Approximate values from a learned model for known or invented materials (not calculations):

Crystal	Method	Remark	Young's modulus of elasticity [GPa]
amorphous Zr66H34 at 1.936 g/cm³	ML-r²SCAN+rVV10	a learned potential made the glass	82
amorphous Si60B40 oxynitride with 25% N	ML-r²SCAN+rVV10	a learned potential made the glass	75
melt-quenched amorphous Ge45Te28Se27	ML-r²SCAN+rVV10	a learned potential made the glass	26.5
melt-quenched amorphous C88Si12 (density 3.203 g/cm³)	ML-r²SCAN+rVV10	a learned potential made the glass	570
melt-quenched amorphous HfO2-In2O3-SiO2 (molar ratio 56.6:15.6:27.7)	ML-r²SCAN+rVV10	a learned potential made the glass	113
amorphous Si78C22 at 3.125 g/cm³	ML-r²SCAN+rVV10	a learned potential made the glass	217
melt-quenched amorphous TiO2-ZnO-HfO2-Nb2O5 (molar ratio 73.6:12.4:10.4:3.6)	ML-r²SCAN+rVV10	a learned potential made the glass	121
melt-quenched amorphous Si0.82Ge0.18O0.58N0.95	ML-r²SCAN+rVV10	a learned potential made the glass	173
a-Cu68Ta32	ML-DFT-r2SCAN	a learned potential made the glass; the modulus is about 15% above a fully relaxed glass's	115
amorphous Ta11Ge7Te82	ML-r²SCAN+rVV10	a learned potential made the glass	21.4
melt-quenched amorphous Si0.52Al0.26Sc0.22O1.32N0.29	ML-r²SCAN+rVV10	a learned potential made the glass	117
a-Fe44B30Cu26	ML-DFT-r2SCAN	a learned potential made the glass; the modulus is about 15% above a fully relaxed glass's	166
melt-quenched amorphous BaO-TiO2 (molar ratio 54:46)	ML-r²SCAN+rVV10	a learned potential made the glass	54
a-Y57Ni38Ta5	ML-DFT-r2SCAN	a learned potential made the glass; the modulus is about 15% above a fully relaxed glass's	46.8
melt-quenched amorphous Ta2O5-MgO-SiO2 (molar ratio 40.8:47.9:11.3)	ML-r²SCAN+rVV10	a learned potential made the glass	101
amorphous Si5Te86Se9	ML-r²SCAN+rVV10	a learned potential made the glass	18.2
melt-quenched amorphous Si30Sr29Te26Sb15	ML-r²SCAN+rVV10	a learned potential made the glass	33.0
amorphous Li47Ta43Al10 oxide	ML-r²SCAN+rVV10	a learned potential made the glass	92
melt-quenched amorphous Si93O7 (density 2.232 g/cm³)	ML-r²SCAN+rVV10	a learned potential made the glass	109
melt-quenched amorphous CaO-ZrO2-GeO2 (molar ratio 49:38:13)	ML-r²SCAN+rVV10	a learned potential made the glass	94
amorphous Si64La18Ba18 oxide	ML-r²SCAN+rVV10	a learned potential made the glass	62
amorphous Pd51In49 oxide	ML-r²SCAN+rVV10	a learned potential made the glass	93
melt-quenched amorphous SiO2-P2O5-SrO (molar ratio 52.1:21.2:26.7)	ML-r²SCAN+rVV10	a learned potential made the glass	51.6
melt-quenched amorphous Te37As31Se25Sb7	ML-r²SCAN+rVV10	a learned potential made the glass	17.9